Surrogate-model predictions

I4₁/amd Mo₂N(001) grown on Pmmn Cu₃Al(001) / ML-r²SCAN+rVV10 / work of separation: 2.68 J/m²
Im-3m W(100) grown on R-3m PdCoO₂(01-15) / ML-r²SCAN+rVV10 / work of separation: 4.53 J/m²
R-3m Ba₂PCl(01-12) grown on P6₃/mmc MoS₂(0001) / ML-r²SCAN+rVV10 / work of separation: 0.41 J/m²
P4₂/mnm IrO₂(100) grown on Fd-3m Co₃O₄(110) / ML-r²SCAN+rVV10 (remark: this method failed a lab check: work of separation) / work of separation: 2.46 J/m²
P-31m Ta2N(10-10) on I4/mcm Ba3SiO5(112) / ML-r²SCAN+rVV10 (remark: this method failed a lab check: work of separation) / work of separation: 1.06 J/m²
Pm-3m ScRh3(100) on Fm-3m CaS(100) / ML-r²SCAN+rVV10 (remark: this method failed a lab check: work of separation) / work of separation: 1.86 J/m²
P-6m2 MoC(10-10) grown on P2₁/c La₂Si₂O₇(001) / ML-r²SCAN+rVV10 (remark: this method failed a lab check: work of separation) / work of separation: 1.2 J/m²
I4/mmm WSi₂(001) grown on Pmn2₁ Te₂SO₇(010) / ML-r²SCAN+rVV10 (remark: this method failed a lab check: work of separation) / work of separation: 0.81 J/m²
Pm-3m CsPbF₃(100) grown on R-3m Ba₃P₂O₈(0001) / ML-r²SCAN+rVV10 / work of separation: 0.58 J/m²
Sb(0001) on RhSi(110) (FeSi structure) / ML-r²SCAN+rVV10 (remark: this method has passed no lab check, and failed one on pairs that react) / work of separation: 0.93 J/m²
I4/mmm ZrH2(112) on Pmmn Cu3Sn(100) / ML-r²SCAN+rVV10 / work of separation: 2.26 J/m²
P6₃/mmc Ho(10-11) grown on Pnma NiSi(011) / ML-r²SCAN+rVV10 / work of separation: 3.68 J/m²
P-6m2 TaN(10-11) grown on Fm-3m ThGe(100) / ML-r²SCAN+rVV10 / work of separation: 2.82 J/m²
Im-3m Fe(110) grown on P6₄22 TaSi₂(0001) / ML-r²SCAN+rVV10 / work of separation: 5.05 J/m²
P4/mmm TiAl(110) on I-42d CuPN2(110) / ML-r²SCAN+rVV10 (remark: this method failed a lab check: work of separation) / work of separation: 3 J/m²
Pm-3m YPd3(100) on P63/mmc Lu(10-10) / ML-r²SCAN+rVV10 / work of separation: 4.33 J/m²